ML-DFT-r2SCAN gives the (130) surface of Ti4Zn2O [C2/m] a r²SCAN ΔE_ads(O) of -3.34 eV. ML-DFT-r2SCAN gives a (11-20)-oriented rhombohedral NiGa surface [R-3m] a r²SCAN ΔE_ads(F) of -0.60 eV. ML-RPBE predicts that the (010) surface of ZrNi2 [Cmcm] has a RPBE adsorption energy of H₂O of -0.56 eV. ML-RPBE gives a (110)-oriented cubic Cu₁₂Ta₄Se₁₃ surface [I-43m] an energy of nitrogen adsorption with the revised Perdew–Burke–Ernzerhof (RPBE) functional of 0.97 eV. ML-RPBE gives the (111) surface of GdIrAl2 [Cmcm] a RPBE adsorption energy of CO of -1.45 eV. ML-RPBE gives a (001)-oriented orthorhombic Y₂NiIrGa₄ surface [Amm2] an energy of hydrogen adsorption with the revised Perdew–Burke–Ernzerhof (RPBE) functional of -0.33 eV. ML-RPBE gives the (101) surface of Ni2O(VO4) [I41/amd] a RPBE adsorption energy of CH₃ of 0.10 eV. ML-RPBE predicts that a (010)-oriented orthorhombic Sr₄Zn₃Si surface [Pmm2] has an energy of oxygen adsorption with the revised Perdew–Burke–Ernzerhof (RPBE) functional of -1.93 eV. ML-RPBE predicts that a (112)-oriented tetragonal Ca₆YTi₉S₁₀ surface [P-4m2] has a RPBE adsorption energy of CO of -2.49 eV. ML-RPBE predicts that the (0001) surface of Y2TiIr3 [P63/mmc] has an energy of nitrogen adsorption with the revised Perdew–Burke–Ernzerhof (RPBE) functional of -0.92 eV. an ML model of the study of adsorption in HSE06 (starting from r2SCAN's structures) predicts that a (010)-oriented orthorhombic AlSi₄C₄As surface [Pmn2₁] has an E_ads(S) from HSE06 of -0.51 eV. an ML model of the study of adsorption in HSE06+D4 (starting from r2SCAN's structures) gives a (10-1)-oriented monoclinic ScTa₅C₆ surface [C2/m] an oxygen adsorption energy E_ads at the HSE06-D4 level of 0.01 eV. ML-RPBE predicts that a (001)-oriented tetragonal ZrTaAg surface [I4mm] has a RPBE adsorption energy of CH₃ of 0.56 eV. an ML model of the study of adsorption in HSE06+D4 (starting from r2SCAN+rVV10's structures) gives a (210)-oriented monoclinic BaTe₂As₂ surface [P2/m] a hydrogen adsorption energy E_ads at the HSE06-D4 level of 0.37 eV. an ML model of the study of adsorption in HSE06+D4 (starting from r2SCAN's structures) predicts that a (001)-oriented orthorhombic Y₅Si₂Bi₂ surface [Cmce] has a hydrogen adsorption energy E_ads at the HSE06-D4 level of -1.04 eV. ML-RPBE predicts that a (001)-oriented monoclinic Ba₆RhS₂Br₃ surface [C2/m] has an energy of carbon adsorption with the revised Perdew–Burke–Ernzerhof (RPBE) functional of 3.68 eV. ML-RPBE gives a (001)-oriented triclinic C₁₈H₁₅ClN₂O₂ surface [P-1] an energy of oxygen adsorption with the revised Perdew–Burke–Ernzerhof (RPBE) functional of 2.22 eV. an ML model of the study of adsorption in HSE06+D4 (starting from r2SCAN's structures) gives a (0001)-oriented rhombohedral Th₂Al₁₇ surface [R-3m] an E_ads of CO (HSE06+D4) of -1.05 eV. ML-RPBE gives a (10-14)-oriented rhombohedral In₂CO surface [R-3m] an energy of nitrogen adsorption with the revised Perdew–Burke–Ernzerhof (RPBE) functional of 0.45 eV. an ML model of the study of adsorption in HSE06+D4 (starting from r2SCAN's structures) predicts that a (111)-oriented tetragonal Pt₂AlIn surface [P4/mmm] has a hydrogen adsorption energy E_ads at the HSE06-D4 level of -0.45 eV. an ML model of the study of adsorption in HSE06 (starting from r2SCAN's structures) predicts that a (100)-oriented cubic BiNiTe surface [P2₁3] has an E_ads(Cl) from HSE06 of -0.34 eV. an ML model of the study of adsorption in HSE06 (starting from r2SCAN's structures) gives a (001)-oriented orthorhombic Ga₄Cu₃Pt₃Rh₂ surface [Pmmm] an E_ads(H) from HSE06 of -0.46 eV. ML-RPBE predicts that a (101)-oriented orthorhombic MgCuSn surface [Pnma] has an energy of oxygen adsorption with the revised Perdew–Burke–Ernzerhof (RPBE) functional of -0.57 eV. ML-DFT-r2SCAN gives the (110) surface of Zr2V3Si4 [P21/c] a r²SCAN ΔE_ads(N) of -2.09 eV. ML-RPBE gives the (210) surface of PtScHf8C3N7 [P2/m] an energy of nitrogen adsorption with the revised Perdew–Burke–Ernzerhof (RPBE) functional of -0.02 eV. an ML model of the study of adsorption in HSE06+D4 (starting from r2SCAN+rVV10's structures) gives a (10-1)-oriented monoclinic Ca₄MgHgAs₄ surface [P2₁] a hydrogen adsorption energy E_ads at the HSE06-D4 level of 0.45 eV. ML-RPBE gives a (001)-oriented monoclinic ScAs₃S₆ surface [P2₁/c] a RPBE adsorption energy of CH₃ of 1.36 eV. an ML model of the study of adsorption in HSE06 (starting from r2SCAN's structures) gives a (001)-oriented tetragonal Ir₂TiC₃ surface [P-4m2] an E_ads(F) from HSE06 of -0.20 eV. an ML model of the study of adsorption in HSE06 (starting from r2SCAN's structures) predicts that a (010)-oriented orthorhombic Mg₃FeInN₄ surface [Pbcn] has an E_ads(O) from HSE06 of 1.00 eV. an ML model of the study of adsorption in HSE06 (starting from r2SCAN+rVV10's structures) gives the (001) surface of Ga8Al4GeAs11 [P-42m] an adsorption energy E_ads of CO calculated with the HSE06 hybrid functional of -0.41 eV. ML-DFT-r2SCAN predicts that a (11-26)-oriented rhombohedral NaLi₂Ni₃Sn₃ surface [R-3c] has a r²SCAN ΔE_ads(H) of -0.54 eV. ML-DFT-r2SCAN gives a (001)-oriented orthorhombic As₂Pd₂Ag surface [Immm] a r²SCAN ΔE_ads(C) of 4.01 eV.